Values estimated by a neural network:

At the ML-r2SCAN+rVV10 with HSE06 band edges level, a nitrogen-for-sulfur substitution in PdGeS<sub>3</sub> (space group #12) (in the growth limit that most favours this defect) (remark: further charges may be stable) shows a formation energy (E<sub>F</sub> = E<sub>g</sub>/2) of 3.01 eV.

At the ML-r2SCAN with HSE06 band edges level, a cobalt-for-tin substitution in tin(IV) oxide (SnO<sub>2</sub>) (space group #136) (in the growth limit that most favours this defect) (remark: further charges may be stable) shows a formation energy (E<sub>F</sub> = E<sub>g</sub>/2) of 2.00 eV.